Machine-learning estimates, not calculations

| crystal | theory | interface separation energy [J m-2] |
|---|---|---|
| orthorhombic CaZrO₃(010)/tetragonal BiOI(001) junction | ML-predicted r2SCAN+rVV10 | 0.49 |
| orthorhombic perovskite BaTiO₃(100)/cubic AlP(100) junction | ML-predicted r2SCAN+rVV10 | 1.87 |